Formula & Symmetry & Functional & Formation enthalpy [eV/atom] \\
\hline
KInSbH & #160 & ML-r2SCAN+rVV10 & -0.35 \\